{"formula": "YPSe₃S", "sg": "No. 2", "case": "Br_Se, in the growth regime where the defect forms most readily", "xc": "ML-r2SCAN+rVV10 with HSE06 band edges", "remark": "further charges may be stable", "formation energy with the Fermi level at midgap [eV]": 1.1}